formula, symmetry, theory, conduction-band spin splitting [meV]
YKFr2Br6, "Fm-3m, no. 225", ML-r2SCAN+SOC, 0.0
MnPb2O5, "C2/m, no. 12", ML-r2SCAN+SOC, 0.0
Y21GeB7O44, "Cmc21, no. 36", ML-r2SCAN+SOC, 0.0
Ca10V6O24Se, "P-3, no. 147", ML-r2SCAN+SOC, 0.0
V2O6C4, "C2/m, no. 12", ML-r2SCAN+SOC, 0.0
Mg2GaSbO6, R3, ML-r2SCAN+SOC, 0.0
lithium metagermanate, "C2/m, no. 12", ML-r2SCAN+SOC, 0.0
Ag2Ge2O5, "P1, no. 1", ML-r2SCAN+SOC, 0.1